{"formula": "tetragonal Li2SrAl2O2P2", "sg": "No. 84", "xc": "ML-r²SCAN", "shear modulus [GPa]": 48.7}
{"formula": "Y2Ru", "sg": "I4/mcm", "xc": "ML-r²SCAN", "plasma frequency [eV]": 3.05}
{"formula": "tetragonal K2HgO2", "sg": "No. 139", "xc": "ML-r²SCAN", "electronic permittivity by r2SCAN": 2.99}
{"formula": "a-Zr21.7Al9.5Ti8.3O33.3N27.2", "xc": "ML-r²SCAN", "remark": "a learned potential made the glass", "static dielectric constant": 25.2}
{"formula": "monoclinic Ca2LaMoO6", "sg": "No. 14", "xc": "ML-r2SCAN+U", "remark": "without LO-TO splitting", "highest zone-center phonon [cm-1]": 735}
{"formula": "Y5Co2Bi", "sg": "P-1", "xc": "ML-GGA-PBEsol", "formation energy [eV/atom]": -0.34}
{"formula": "InxGa1−xAs (x = 0.875)/In0.0625Al0.625Ga0.3125As0.1875Sb0.8125, (001) orientation, at the in-plane lattice constant of In0.375Al0.625As", "xc": "ML-HSE06 + SOC", "remark": "this method failed a lab check", "electron barrier from the first layer into the second [eV]": 1.03}
{"formula": "monoclinic BaCrTeO6", "sg": "No. 5", "xc": "ML-HSE", "electronic permittivity": 3.65}